# ML estimates for known or invented materials

formula, symmetry, system, functional, remark, result
tetragonal NiCo5Al4, "P4/mmm, #123", (110) slab, an ML model of the study of adsorption in HSE06+D4 (starting from r2SCAN's structures), -, adsorption energy ΔE_O calculated with HSE06+D4 -0.77 eV
Na2Ga2GeO6, Fdd2, (111) surface, ML-r²SCAN, -, E_surf 0.95 J m-2
Sr2HfWO6, I4/m, -, ML-r2SCAN+U and HSE06, -, static ε_r 23.3
orthorhombic Sc4BiAs2, "Cmcm, #63", -, ML-r²SCAN, -, compression modulus 80 GPa
In0.0625Al0.875Ga0.0625Sb/InAs0.75P0.25 on GaSb(110), -, -, ML-HSE06 + spin-orbit coupling, this method failed a lab check, conduction-band edge of InAs0.75P0.25 above that of In0.0625Al0.875Ga0.0625Sb -1.32 eV
Hf3ZrSe2N4, P63/mmc, -, ML-DD-RSH-CAM with spin-orbit coupling, -, estimated band gap 1.37 eV
cubic Sr2CrVO6, "Fm-3m, #225", -, ML-r2SCAN+U, -, electron effective mass 1.02 m_e
LiOH(001) (P4/nmm)/Ta3N5(110) (Cmcm) heterostructure, -, -, ML-r2SCAN+rVV10 with HSE06 band edges, -, valence-band edge of LiOH above that of Ta3N5 -2.50 eV
AlP/GaAs0.75Sb0.25 on Si(001), -, -, ML-HSE06 + spin-orbit coupling, this method failed a lab check, conduction-band edge of GaAs0.75Sb0.25 above that of AlP 0.43 eV
monoclinic Ga4Ag2HgGeS10, "P21/c, #14", (001) slab, an ML model of the study of adsorption in HSE06+D4 (starting from r2SCAN+rVV10's structures), -, adsorption energy ΔE_S calculated with HSE06+D4 0.81 eV
monoclinic germanium difluoride, "C2/c, #15", -, ML-r²SCAN, -, static ε_r 15.9
cubic Ni6ZnSn, "Fm-3m, #225", -, ML-r²SCAN, -, ΔE_f -0.09 eV/atom
AlGaN2(10-10) contacted by GdB6, -, -, ML-r²SCAN, -, γ_int 1.52 J m-2
monoclinic Li8ZrMo6N12, "C2/m, #12", temperature: 300, ML-r²SCAN, -, "isotope-pure κ_ph at T = 300 K, averaged over directions (BTE, r2SCAN) 27.9 W m-1 K-1"
rhombohedral SrLa3Mg24In8Ga2, "R3m, #160", (01-11) slab, ML-r²SCAN, -, E_surf 0.79 J m-2
amorphous W30Te70, -, -, ML-r2SCAN with HSE06's shift, a learned potential made the glass; this method failed a lab check, estimated Tauc gap energy E_T 1.23 eV